Formula & Space group & Case & Method & Remark & Result \\
\hline
Zr on amorphous ZrO2 & - & - & ML-r2SCAN & a learned potential made the glass & unrelaxed interfacial separation energy per unit area 4.24 J/m² \\
PdP & Pnma & (001) surface & ML-r2SCAN & - & WF 5.04 eV \\